Machine-learning estimates for real and hypothetical materials (not calculations)

Calculations on Ga<sub>5</sub>Cu<sub>2</sub>Zr<sub>5</sub> [Pnnm, No. 58] with ML-DFT (r2SCAN) yield a permittivity at 633 nm (ε1) of 2.8.

Calculations on Al<sub>10</sub>NiMg<sub>2</sub> [I4/mmm, No. 139] with ML-DFT (r2SCAN) yield a permittivity at 633 nm (ε1) of -25.1.

With ML-DFT (r2SCAN), we obtain for In<sub>6</sub>Ir<sub>4</sub>Y [I-42m, No. 121] a permittivity at 633 nm (ε1) of 1.4.

With ML-DFT (r2SCAN), we obtain for Mn<sub>5</sub>S [C2/m, No. 12] a permittivity at 633 nm (ε1) of 3.7.

Calculations on Ti2MnRh3 [P4/mmm] with ML-DFT (r2SCAN) yield a permittivity at 633 nm (ε1) of 8.6.

With ML-DFT (r2SCAN), we obtain for Mg<sub>12</sub>VIn<sub>5</sub>SiAu [Cmcm, No. 63] a permittivity at 633 nm (ε1) of -14.6.

With ML-DFT (r2SCAN), we obtain for W<sub>4</sub>CoBa<sub>2</sub>N<sub>8</sub> [I4/mmm, No. 139] a permittivity at 633 nm (ε1) of 7.1.

With ML-DFT (r2SCAN), we obtain for ZnCo<sub>4</sub>Ti [F-43m, No. 216] a permittivity at 633 nm (ε1) of -5.5.

Calculations on Sn<sub>9</sub>Pd<sub>2</sub>Sr<sub>3</sub> [Immm, No. 71] with ML-DFT (r2SCAN) yield a permittivity at 633 nm (ε1) of -6.0.

With ML-DFT (r2SCAN), we obtain for CaAl2In3 [P4/mmm] a permittivity at 633 nm (ε1) of -25.9.

Calculations on PtPd<sub>2</sub>Zr [P4/mmm, No. 123] with ML-DFT (r2SCAN) yield a permittivity at 633 nm (ε1) of 24.3.

Calculations on Zr<sub>4</sub>P<sub>3</sub>Te<sub>2</sub> [P-3m1, No. 164] with ML-DFT (r2SCAN) yield a permittivity at 633 nm (ε1) of 5.2.

With ML-r2SCAN+rVV10, we obtain for Ta<sub>2</sub>AlTe<sub>4</sub> [Imm2, No. 44] a permittivity at 633 nm (ε1) of 12.4.

With ML-DFT (r2SCAN), we obtain for Pt<sub>2</sub>ScLa<sub>2</sub> [R3m, No. 160] a permittivity at 633 nm (ε1) of -7.1.

Calculations on HgY<sub>2</sub>N [P6<sub>3</sub>/mmc, No. 194] with ML-DFT (r2SCAN) yield a permittivity at 633 nm (ε1) of -1.4.

With ML-DFT (r2SCAN), we obtain for Ag<sub>3</sub>As<sub>2</sub> [P4/mbm, No. 127] a permittivity at 633 nm (ε1) of -1.6.